Properties predicted by machine learning for real and hypothetical materials.

With ML-r²SCAN, we obtain for the Zr4Sc3Al5In3Pd3 (10-10) surface (space group P-62m, No. 189) an isotropic part of the surface stress tensor (positive for tension) of 1.79 N/m. Calculations on the Y8Sb4PdPt3 (110) surface (space group F-43m, No. 216) with ML-r²SCAN yield an isotropic part of the surface stress tensor (positive for tension) of 0.91 N/m. With ML-r²SCAN, we obtain for the (001) surface of manganese ditelluride (MnTe2) (space group Cmcm, No. 63) an isotropic part of the surface stress tensor (positive for tension) of 0.64 N/m. With ML-r²SCAN, we obtain for the Mg2Ta2CoC5 (100) surface (space group P-4m2, No. 115) an isotropic part of the surface stress tensor (positive for tension) of 0.71 N/m.